Surrogate-model predictions

ML-estimated HSE06 predicts that the C interstitial as a nearest neighbour of the Re-on-W substitution in bulk 2H-WSe2 (remark: shallow levels aren't counted) has a +2/+1 charge-state transition energy above the VBM of 0.29 eV.

ML-predicted HSE06 predicts that the Ga_O-La_Ge pair in quartz-type GeO2 has a binding energy (positive if they attract) (Ga_O(+3) + La_Ge(0) → Ga_O–La_Ge(+3)) of 3.67 eV.

surrogate HSE06 gives P replacing a Hf atom beside Mg on the Hf site in HfZrO4 (Pc) (an ordered alloy) (remark: shallow levels aren't counted) a -3/-5 thermodynamic level below the CBM of 0.34 eV.

ML-predicted HSE06 predicts that a vacancy of Ga next to interstitial Mn in β-Ga2O3 has a binding energy of the complex formed via v_Ga(-3) + Mn_i(+2) → v_Ga–Mn_i(-1) of 4.22 eV.